ML-r2SCAN predicts that Sc3ZnGa [C2] has a speed of longitudinal sound waves of 5.50 km/s.
ML-r2SCAN gives Mg2NbGa4 [I4/mmm] a speed of longitudinal sound waves of 5.18 km/s.
ML-r2SCAN predicts that BaCr2Te4 [C2/m] has a speed of longitudinal sound waves of 3.32 km/s.
ML-r²SCAN+rVV10 predicts that Ca3ScTe2Se2 [Cm] has a speed of longitudinal sound waves of 4.64 km/s.
ML-r2SCAN gives La2SnTe [I41/amd] a speed of longitudinal sound waves of 3.87 km/s.
ML-r2SCAN gives Pb4Ta2O9 [P1] a speed of longitudinal sound waves of 3.37 km/s.
ML-r²SCAN+rVV10 gives Mn(NO3)2 [P21/c] a speed of longitudinal sound waves of 4.11 km/s.
ML-r2SCAN gives LaSrSn2 [C2/m] a speed of longitudinal sound waves of 3.72 km/s.
ML-r2SCAN gives V2Hf4Mo3 [P-3m1] a speed of longitudinal sound waves of 4.42 km/s.
ML-r2SCAN gives SrZn2Sn2 [I4/mmm] a speed of longitudinal sound waves of 3.53 km/s.
ML-r2SCAN predicts that Cs2AgZn(SeCN)5 [Pmn21] has a speed of longitudinal sound waves of 2.31 km/s.
ML-r2SCAN gives EuNi2As2 [P-3m1] a speed of longitudinal sound waves of 4.27 km/s.